Estimates from a network trained on simulations for materials that may not exist.

[ML-r2SCAN] Mg3Ru on amorphous HfSiO4 (remark: a learned potential made the glass): unrelaxed work of separation = 1.39 J/m²
[ML-r2SCAN] BaSr4Hf2Pb2S10 [P21]: formation energy = -1.91 eV/atom
[ML-r2SCAN with HSE06 band edges] YN [Fm-3m], C on N's site (remark: further charges may be stable): transition level above valence band (0/-1) = 0.71 eV
[ML-r2SCAN+rVV10 with HSE06 band edges] Fm-3m YH2(111) on F-43m ScNiSb(110) (remark: this method failed a lab check): electron barrier = 0.22 eV
[ML-r2SCAN] amorphous magnesium silicon oxynitride (Mg0.58Si0.42O1.05N0.246) (remark: a learned potential made the glass): formation energy = -2.54 eV/atom
[ML-r2SCAN, quasi-harmonic to first order] zirconium vanadium silicide Zr2V3Si4 [Pnma]: mean linear thermal expansion at 300 K by r2SCAN = 7.4 10⁻⁶/K
[ML-r2SCAN+rVV10 with HSE06 band edges] Fm-3m GeTe(110) on R3m InSe(0001): valence offset (film less substrate) = 1.11 eV
[ML-r2SCAN+rVV10] Mg2Si(111) (Fm-3m) on a BeF2(10-10) (P3121) substrate (remark: this method failed a lab check): work of separation = 0.83 J/m²
[ML-r2SCAN] intermetallic Sr2Al7Sn [P-3m1]: plasma frequency = 4.51 eV
[ML-r2SCAN] amorphous SiO2–HfO2 dielectric stack incorporating a layer of Lu–Ho–O with cation fractions of 50% Lu and 50% Ho (remark: a learned potential made the glass; this method failed a lab check; the HfO2 is largely crystalline): threshold shift = -0.285 V
[ML-r2SCAN+rVV10 with HSE06 band edges] Tl(0001) on Ta3N5(011) (pseudobrookite type): electron barrier = 0.00 eV
[ML-r2SCAN with HSE06 band edges] sodium silver mercury fluoride Na2AgHgF8 [P-1], Cr substituting for Hg (Cr_{Hg}), growth conditions most conducive to defect formation (remark: further charges may be stable): formation energy with Fermi level in mid gap = 0.76 eV
[ML-r2SCAN] Ba5O4Te [Cmmm], (110) surface plane: surface energy = 0.44 J/m2
[an ML model of the study of adsorption in HSE06+D4 (starting from r2SCAN's structures)] In2NbO5 [Pnma], (021) surface: adsorption energy of Cl by HSE06+D4 = -1.15 eV
[ML-r2SCAN+rVV10 with HSE06 band edges] ThO2(111) (Fm-3m) covered by Ag2SiO3(001) (P212121): valence offset (film less substrate) = 0.72 eV
[ML-r2SCAN] intermetallic ScNiSn [Pnma]: bulk modulus = 108 GPa